Estimated by a model fitted to DFT

β-Ga2O3, one Cl atom in an interstitial position as a nearest neighbour of one Li atom in an interstitial position by estimated HSE06 (remark: shallow levels aren't counted) -> +1/0 level, VBM-referenced 3.04 eV